# ML estimates for possibly hypothetical materials (not simulated directly)

ML-r²SCAN+rVV10 with HSE06 band edges predicts that the In(101)/BeAl$_{2}$O$_{4}$(100) interface has a barrier height Φ$_{Bn}$ of 4.50 eV.

ML-r²SCAN+rVV10 with HSE06 band edges gives Pt(001) on TiO2(101) (anatase structure) a barrier height Φ$_{Bn}$ of 0.53 eV.

ML-r²SCAN+rVV10 with HSE06 band edges gives the Pb(001)/LaScO$_{3}$(001) interface a barrier height Φ$_{Bn}$ of 2.51 eV.

ML-r²SCAN+rVV10 with HSE06 band edges predicts that the Cu$_{3}$Au(111)/Ta$_{2}$O$_{5}$(111) interface has a barrier height Φ$_{Bn}$ of 1.12 eV.

ML-r²SCAN+rVV10 with HSE06 band edges predicts that the Tl(0001)/BP(110) interface has a barrier height Φ$_{Bn}$ of 1.23 eV.

ML-r²SCAN+rVV10 with HSE06 band edges predicts that the Ag(001)/Li$_{2}$O(111) interface has a barrier height Φ$_{Bn}$ of 4.77 eV.

ML-r²SCAN+rVV10 with HSE06 band edges predicts that Ir(001) on SrF2(110) (fluorite structure) has a barrier height Φ$_{Bn}$ of 4.50 eV.

ML-r²SCAN+rVV10 with HSE06 band edges predicts that the Cu$_{3}$Au(111)/YVO$_{4}$(100) interface has a barrier height Φ$_{Bn}$ of 0.42 eV.